To the reader: each result here is what a machine-learned model estimates the named functional would give, not a calculation or measurement. Some random noise has been added.

For Cu(111) in contact with Hf-ended HfB2(0001) (aluminium diboride structure) across an interface containing N at an areal density of 2.6 nm^-2 (remark: not checked against measurements), we find the ML-r2SCAN work of adhesion (energy per area to part the interface into relaxed surfaces, leaving the impurity where the energy is lower) to be 3.2 J/m2.
In the case of a vacancy on the As sublattice paired with one P atom in place of a host Al atom at nearest-neighbour distance in zinc-blende AlAs, the defect binding energy (pair and separate parts all uncharged, positive means bound) from ML-HSE06 is about 2.6 eV.
What does ML-r2SCAN give for the segregation energy per atom (most stable interface position minus a position inside the semiconductor) of the B_Si substitutional defect where amorphous Ho2Si2O7 meets Si(001) (remark: an idealized interface; a learned potential made the glass)? -0.2 eV.
Evaluating the interstitial-to-cluster binding energy for Si (Fd-3m) containing a single F interstitial attached to the vacancy-dopant cluster Zn2V (remark: all defects neutral) with ML-HSE06 gives about 2.92 eV.
Evaluating the interstitial detachment energy (cost of moving the added interstitial far from the cluster, all species neutral) for germanium containing the Na_i defect attached to a vacancy with two Te on neighbouring lattice sites with ML-HSE06 gives about 1.3 eV.
This section concerns a pair of adjacent defects in Ge comprising Zn at a site normally held by Ge and substitutional Ni, whose neutral-pair binding energy (positive when the pair is more stable than its separate neutral parts) in ML-HSE06 is 0.59 eV.
With the ML-HSE06 functional, the pair binding energy (energy of the isolated neutral defects minus that of the neutral pair) for the 1NN complex of Ru occupying one Si site with one Nb atom in place of a host Si atom in SiGe (F-43m) works out to 1.0 eV.
The predicted dopant segregation energy for an interstitial Co atom at the buried interface of EuSi2-covered Si(110) (remark: an idealized interface), using ML-r2SCAN, is about -2.7 eV.
Within ML-HSE06, the attachment energy (one extra neutral interstitial joining a neutral cluster, positive if bound) for germanium containing an extra Fe atom between lattice sites attached to a dopant-vacancy complex of composition AlV comes to 2.8 eV.
